* monoclinic Ac2TiMnAl3Pt4 (P2/m, No. 10): ML-r2SCAN largest intraband plasma frequency 3.01 eV
* SrPdGa2Si (P4mm): ML-r2SCAN largest intraband plasma frequency 5.83 eV